# Learned estimates of DFT results for known or invented materials

We ran ML-r²SCAN on TiMn3GaPt5 [P2/c] and found that its interband ε2 (1.25 eV) is 35.6.